compound  space group  theory  result
Li4LaAl4Ag3Au8  R-3m, #166  ML-DFT (r2SCAN)  imaginary part of the dielectric function at 633 nm 13.4
Ca4Mg[B4O6(OH)6](SiO3)2  C2/m, #12  ML-r2SCAN+rVV10 shifted to the HSE06 gap  limiting efficiency of a 0.5-micrometre-thick solar cell based on the direct absorption spectrum 0.0 %
GeSi8C9  Imm2  ML-DFT (r2SCAN)  volume 10.4 Å³/atom
SnPd4Pt4  I4/mmm, #139  ML-DFT (r2SCAN)  stiffness coefficient c13 192 GPa
BaSr7Ir12O8  P4132  ML-DFT (r2SCAN)  spin polarisation at the Fermi level -11 %
BaCa7Fe8Co24Ir8  P-6m2, #187  ML-DFT (r2SCAN)  energy of the lowest non-ferromagnetic order relative to the ferromagnetic state 15 meV per magnetic atom
Sc3Rh9Ba3As2  P-62m, #189  ML-DFT (r2SCAN)  energy of the lowest-lying plasmon 10.8 eV
SrHCl3  Pna21, #33  ML-r2SCAN+rVV10 shifted to the HSE06 gap  Δn at 589 nm 0.073
Sr2CaTa3H15  C2, #5  ML-r2SCAN + SOC  band gap E_g including spin-orbit coupling (r2SCAN) 0.76 eV
Nb2IrZn  Pmmm, #47  ML-DFT (r2SCAN)  unscreened free-carrier plasma energy ħω_p 5.99 eV
Co8Ge3Mo3Pd14  Pc, #7  ML-DFT (r2SCAN)  maximum atomic magnetic moment μ_max 2.13 μB
CaAl2Ru2IO12  C2/m, #12  ML-DFT (r2SCAN)  max. atomic-sphere spin moment m_s 1.04 μB